# Neural-network predictions for materials that may not exist

formula & space group & method & sunlight absorbed by an opaque piece [%] \\
\hline
LaZnGa$_{3}$ & Cmcm & ML-r²SCAN & 38 \\
LaSc4Au5 & P4/mmm & ML-r²SCAN & 39 \\
MgPt3 & I4/mmm & ML-r²SCAN & 34 \\
Pt$_{2}$TaRh & P4/mmm & ML-r²SCAN & 41 \\
Sr$_{9}$La$_{3}$Ag$_{16}$Ge$_{16}$ & C222$_{1}$ & ML-r²SCAN & 48 \\
Zr$_{6}$NbIn & P$\bar{6}$m2 & ML-r²SCAN & 37 \\
Pu$_{4}$Ge$_{3}$Bi$_{2}$SbTeS$_{5}$ & P2/m & ML-r2SCAN+rVV10 & 56 \\
Mg$_{15}$Zn$_{2}$Ga$_{4}$ & I4mm & ML-r²SCAN & 17 \\
MnCo$_{5}$Zn$_{4}$ & P4/mmm & ML-r²SCAN & 42 \\
Y$_{8}$ZnAl$_{2}$ & Immm & ML-r²SCAN & 43 \\
Mg$_{7}$Ti$_{5}$Mn$_{4}$Al$_{14}$Ag$_{8}$ & P1 & ML-r²SCAN & 38 \\
In4Co9Ni2O27 & Pba2 & ML-r²SCAN & 72 \\
Y$_{5}$In$_{4}$Bi$_{5}$Sb$_{2}$ & Pbam & ML-r²SCAN & 42 \\
Bi$_{4}$ZnTe$_{3}$ & Pm$\bar{3}$m & ML-r²SCAN & 17 \\
SrBi$_{2}$Sb$_{2}$ & R$\bar{3}$m & ML-r2SCAN+rVV10 & 47 \\
MgAg$_{2}$ZnGa$_{2}$ & P2$_{1}$/m & ML-r²SCAN & 28 \\